compound	space group	system	theory	remark	result
monoclinic HoP5O14	C2/c, No. 15	-	ML-DFT-HSE06	4f levels left out	predicted Eg 7.67 eV
1L-PdSe2 supported on Sb(0001)	-	-	ML-r²SCAN+rVV10	-	unrelaxed work of separation W_sep 0.32 J/m²
orthorhombic TeNi	Cmcm, No. 63	-	ML-r²SCAN, quasi-harmonic to first order	-	αV/3 at room temperature (r2SCAN) 16.0 ×10⁻⁶ K⁻¹
Ba10Al4Sn6O	Immm	(105) surface	ML-DFT-r2SCAN	-	surface energy 0.55 J/m²
tetragonal Sr2Ga4ZnGe3	P-4m2, No. 115	-	ML-DFT-r2SCAN	-	ħω_p 5.21 eV
orthorhombic Mn2Ni9Sb3As2	Pmmn, No. 59	(201) surface plane	ML-DFT-r2SCAN	-	vacuum work function 4.58 eV
Cl in Co at 450 K	-	-	ML-DFT-r2SCAN	-	grain-boundary segregation free energy ΔG_seg -1.26 eV
orthorhombic La3Pd4Bi4	Immm, No. 71	-	ML-DFT-r2SCAN	-	modulus of elasticity in shear 25.1 GPa
tetragonal FrLiZnS2	I-4m2, No. 119	-	ML-r²SCAN+rVV10	-	mean κ_lat at room temperature with no phonon–isotope scattering (r2SCAN phonon BTE) 2.47 W m-1 K-1
4H-SiC(0001)–PdBi2 interface	-	-	ML-r²SCAN with HSE06 band edges	this method failed a lab check	n-type SBH 1.44 eV
orthorhombic BTeF	Pnnm, No. 58	-	ML-r²SCAN+rVV10	-	electron effective mass 0.40 m_0
monoclinic Cs2BaP2O6	C2/m, No. 12	-	ML-DFT-HSE06	-	predicted Eg 6.00 eV
CoF2(101) with a Ru2B3(10-12) overlayer	-	-	ML-r²SCAN+rVV10 with HSE06 band edges	this method failed a lab check	n-type SBH 2.68 eV
1L-BiOI supported on TaS2	-	-	ML-r²SCAN+rVV10	-	unrelaxed work of separation W_sep 0.25 J/m²
KDyS2(10-14)/BaHfN2(001) interface	-	-	ML-r²SCAN+rVV10 with HSE06 band edges	4f levels left out	VBO (KDyS2 − BaHfN2) -0.75 eV
orthorhombic AgZn2InS4	Pmn21, No. 31	lithium dopant on a zinc site (Li_Zn)	an ML model of the study of a defect (r²SCAN, against HSE06's band edges)	further charges may be stable	defect formation energy E_f (EF at midgap, most favorable chemical potentials) 0.15 eV
YSi(010) on top of NbP(101)	-	-	ML-r²SCAN+rVV10	this method failed a lab check	W_sep 2.52 J/m²
monoclinic Ge2N	P21, No. 4	migration of the germanium vacancy, ion charge: 2, path: the easiest	ML-r²SCAN on a learned potential's paths	-	activation barrier for hopping 0.54 eV
monoclinic Cs2Ti5N11	C2/m, No. 12	neutral vacancy on the nitrogen sublattice (V_N), μ_N at the N-rich limit	ML-DFT-r2SCAN	-	energy of formation -0.27 eV
triclinic RbBa2LaF8	P-1, No. 2	-	ML-DFT-r2SCAN	-	mean κ_lat at room temperature with no phonon–isotope scattering (r2SCAN phonon BTE) 1.90 W m-1 K-1
orthorhombic Pb3(SeO3)2I2	Pca21, No. 29	-	ML-DFT-r2SCAN	-	electron effective mass 0.78 m_0
CdZnTe2(110)–LaCu2 interface	-	-	ML-DFT-r2SCAN	-	interfacial energy γ -1.06 J/m²
monoclinic Mg2VN3	Cc, No. 9	-	ML-DFT-r2SCAN	-	high-frequency dielectric constant ε∞ (r2SCAN) 6.23
C2/c CaAl4O7(100) on I41/a SrWO4(101)	-	-	ML-r²SCAN+rVV10 with HSE06 band edges	-	VBO (CaAl4O7 − SrWO4) 0.48 eV
rhombohedral SrCu2Si	R-3m, No. 166	(10-11) surface plane	ML-DFT-r2SCAN	-	vacuum work function 3.38 eV
Ga0.125In0.875As/InP0.25As0.75 heterojunction, coherently strained to (001)-oriented InP	-	-	ML-HSE06 + SOC	this method failed a lab check	CBO (InAs0.75P0.25 − In0.875Ga0.125As) 0.10 eV
V3Si on GaN(10-10)	-	-	ML-r²SCAN with HSE06 band edges	this method failed a lab check	n-type SBH 0.76 eV
rhombohedral HfRu8Si7	R-3m, No. 166	-	ML-DFT-r2SCAN	-	modulus of elasticity in shear 114 GPa
amorphous SiSbSeS (atomic ratio Si:Sb:Se:S = 14:2:78:6)	-	-	ML-r²SCAN with HSE06's shift	a learned potential made the glass; this method failed a lab check	predicted Tauc gap energy ET 1.60 eV
cubic TaRu8Si7	Pm-3m, No. 221	-	ML-DFT-r2SCAN	-	predicted Eg 0.00 eV
Pb(001) on MoC(10−11) (tungsten carbide structure)	-	-	ML-r²SCAN+rVV10	this method failed a lab check	W_sep 1.76 J/m²
amorphous Sn20.9Ga8W4.3O66.8	-	-	ML-DFT-r2SCAN	a learned potential made the glass	static dielectric constant ε0 13.8